| compound | theory | remark | density [g/cm³] |
|---|---|---|---|
| a-Si₀.₇₂Te₀.₁₉Zr₀.₀₉O₂ | ML-r2SCAN+rVV10 | a learned potential made the glass | 3.1 |
| a-Sb₀.₁₅P₀.₀₃Se₀.₈₂ | ML-r2SCAN+rVV10 | a learned potential made the glass | 4.6 |
| a-HfLuOxNy (Hf:Lu = 91:9, O:N = 51:49) | ML-r2SCAN+rVV10 | a learned potential made the glass | 10.1 |
| amorphous Ir₀.₅₂Mg₀.₁₁B₀.₀₄P₀.₃₃ alloy | ML-r2SCAN | a learned potential made the glass | 11.8 |
| a-Zr₀.₉₆Ta₀.₀₄O₂.₀₂ | ML-r2SCAN+rVV10 | a learned potential made the glass | 5.7 |
| amorphous Ta29Ge4Ba67 | ML-r2SCAN+rVV10 | a learned potential made the glass | 5.7 |
| a-Ge₀.₁₄Te₀.₃₁Se₀.₅₅ | ML-r2SCAN+rVV10 | a learned potential made the glass | 4.8 |
| a-As₀.₃Sb₀.₂₇Te₀.₁₈Se₀.₂₅ | ML-r2SCAN+rVV10 | a learned potential made the glass | 5.3 |
| amorphous Ti₀.₆₂Ru₀.₀₇B₀.₃₁ alloy | ML-r2SCAN | a learned potential made the glass | 5.0 |
| amorphous Pb74Al26 oxide | ML-r2SCAN+rVV10 | a learned potential made the glass | 7.3 |
| a-Ta₀.₄₈Si₀.₂₄Te₀.₂₈ | ML-r2SCAN+rVV10 | a learned potential made the glass | 10.2 |
| a-Y₀.₂₂Si₀.₂₁Te₀.₂₅Se₀.₃₂ | ML-r2SCAN+rVV10 | a learned potential made the glass | 4.6 |
| amorphous Hf57Al37Y6 oxynitride with 22% N | ML-r2SCAN+rVV10 | a learned potential made the glass | 7.5 |
| amorphous Si86Zr14 oxynitride with 81% N | ML-r2SCAN+rVV10 | a learned potential made the glass | 3.4 |
| amorphous Al67As23Co10 oxide | ML-r2SCAN+rVV10 | a learned potential made the glass | 3.8 |
| amorphous Si54Y32Fe14 oxynitride with 20% N | ML-r2SCAN+rVV10 | a learned potential made the glass | 3.8 |
| amorphous Ti48Ta23Ba15Bi14 oxide | ML-r2SCAN+rVV10 | a learned potential made the glass | 6.0 |
| amorphous Ta82Y15Ti3 oxide | ML-r2SCAN+rVV10 | a learned potential made the glass | 7.3 |
| a-SiAlYOxNy (Si:Al:Y = 64:18:18, O:N = 62:38) | ML-r2SCAN+rVV10 | a learned potential made the glass | 3.3 |
| amorphous Ge34As25Se41 | ML-r2SCAN+rVV10 | a learned potential made the glass | 4.6 |
| a-As₀.₂₄Sb₀.₁₅Te₀.₆₁ | ML-r2SCAN+rVV10 | a learned potential made the glass | 5.6 |
| a-Si₀.₄₄Te₀.₀₅Se₀.₅₁ | ML-r2SCAN+rVV10 | a learned potential made the glass | 3.3 |
| a-W₀.₅₄Ta₀.₁₈Co₀.₁N₀.₁₈ | ML-r2SCAN | a learned potential made the glass | 16.2 |
| a-SiMgOxNy (Si:Mg = 80:20, O:N = 27:73) | ML-r2SCAN+rVV10 | a learned potential made the glass | 2.9 |
| amorphous Zr40N38Pd13Ti9 | ML-r2SCAN | a learned potential made the glass | 6.8 |
| a-Al₀.₅₈B₀.₃₅P₀.₀₇O₁.₅₇ | ML-r2SCAN+rVV10 | a learned potential made the glass | 2.6 |
| a-La₀.₅₄W₀.₃Zr₀.₁₆O₂.₀₃ | ML-r2SCAN+rVV10 | a learned potential made the glass | 6.3 |
| a-Zn₀.₅₆Zr₀.₃₂Nb₀.₁₂O₁.₅ | ML-r2SCAN+rVV10 | a learned potential made the glass | 5.5 |
| a-Nb–Si (60 at.% Nb and 40 at.% Si) | ML-r2SCAN+rVV10 | a learned potential made the glass | 6.8 |
| amorphous Sb68Zn32 oxide | ML-r2SCAN+rVV10 | a learned potential made the glass | 5.9 |
| amorphous Zr86Mo14 oxide | ML-r2SCAN+rVV10 | a learned potential made the glass | 5.5 |
| a-In₀.₇₃Hf₀.₂W₀.₀₇O₁.₇₀₅ | ML-r2SCAN+rVV10 | a learned potential made the glass | 7.5 |